Calculated results with some random noise added

| Formula | Space group | Case | Method | Remark | Result |
|---|---|---|---|---|---|
| monoclinic HfO2 | P21/c | Sr_Hf-V_O pair | approximate HSE06 | - | fixed-charge binding energy (q = -1) 0.96 eV |
| alpha-Ge | - | Si_Ge-O_i complex | approximate HSE06 | - | binding energy (positive if they attract) (Si_Ge(0) + O_i(0) → Si_Ge–O_i(0)) 1.07 eV |
| wurtzite GaN | - | first-neighbour pair formed by Al occupying one Ga site and the C_N substitutional defect | approximate HSE06 | - | binding energy (positive if they attract) (Fermi level at the conduction band's bottom) -0.07 eV |
| HfZrO4 | Pc | single F atom replacing O with substitutional La on the Zr site as its nearest neighbour, an ordered alloy | approximate HSE06 | - | E_B (neutral) 5.01 eV |
| quartz (SiO2) | P3221 | Hf_Si-P_Si pair | approximate HSE06 | Hf_Si–P_Si(-1) has rearranged away from the named sites; the host may rearrange around Hf_Si–P_Si(-1) | energy gain upon Hf_Si(0) + P_Si(-1) → Hf_Si–P_Si(-1) 1.59 eV |
| zinc-blende SiC | - | B on the C sublattice adjacent to B substituting for C | approximate HSE06 | - | binding energy (positive if they attract) (B_C(-1) + B_C(-1) → B_C–B_C(-2)) -0.45 eV |
| α-Al2O3 | - | Cl_O-H_i complex | approximate HSE06 | a lower state of Cl_O–H_i(+3) may be missing | binding energy (positive if they attract) (Cl_O(+1) + H_i(+1) + h⁺ → Cl_O–H_i(+3)) 0.72 eV |
| wurtzite AlN | - | interstitial N as a nearest neighbour of Zr substituting for Al | approximate HSE06 | - | energy lowering upon pairing, Zr_Al(+1) + N_i(+1) → Zr_Al–N_i(+2) -0.19 eV |
| c-Si | - | Au on Si's site next to Bi on Si's site | approximate HSE06 | - | binding energy (positive if they attract) (Au_Si(-1) + Bi_Si(+1) → Au_Si–Bi_Si(0)) 0.91 eV |
| bixbyite In2O3 | - | Si_In substitution beside Mo substituting for In | approximate HSE06 | - | binding energy (attraction positive) for Mo_In(+3) + Si_In(+1) → Mo_In–Si_In(+4) -0.35 eV |
| beta-Ga2O3 | C2/m | C_O-C_O complex | approximate HSE06 | - | energy lowering upon pairing, C_O(0) + C_O(+1) → C_O–C_O(+1) 3.24 eV |